About these data: all values are estimated by a machine-learned model of the named method and are neither calculated nor measured. Some random noise has been added.

Next is an interstitial N atom placed at the alpha-FeSi2-on-Si(001) interface (remark: an idealized interface), where estimated r2SCAN puts the energy of segregation (dopant at the optimal interface site minus dopant in the semiconductor) at about -1.25 eV.
We report the estimated r2SCAN dopant segregation energy (best interface site relative to the semiconductor interior, negative if the interface is preferred) for the As-on-Si substitution at the interface of amorphous TiO2 on Si(001) (remark: an idealized interface; a learned potential made the glass) as -0.41 eV.
Using estimated r2SCAN, we find that the segregation energy (dopant energy at the best interface site minus that inside the semiconductor) for the As-on-Si substitution sitting between the TiAl film and the Si(110) surface (remark: an idealized interface) is -0.87 eV.
The entry for an extra Ni atom between lattice sites at the interface of Si(001) with an overlayer of amorphous Tb2O3 (remark: an idealized interface; a learned potential made the glass) records the estimated r2SCAN interfacial segregation energy (energy at the preferred interface site, taking the semiconductor interior as zero) as about -0.4 eV.
